# Output of a DFT surrogate

When Y4TeS5 [C2/m] is calculated with ML-r²SCAN+rVV10 (remark: without LO-TO splitting), the ω_max(Γ) is 315 cm⁻¹.
When Rb2KRh2I9 [P-3m1] is calculated with ML-r2SCAN, the hole effective mass is 2.00 mₑ.
When ML BiOCl supported on RuO2(110) is calculated with ML-r²SCAN+rVV10, the work per unit area to rigidly separate the interface is 0.43 J/m2.
We ran ML-r2SCAN on SrIr2Al10 [Cmcm] and found that its intrinsic resistivity at 300 K is 35.8 micro-ohm cm.